Calculated results with some random noise added

Task: estimate the approximate HSE06 result for the Al_Si substitutional defect with one O atom in an interstitial position as its nearest neighbour in 4H-SiC.
Answer: energy of the 0/-1 transition below the conduction band bottom 1.79 eV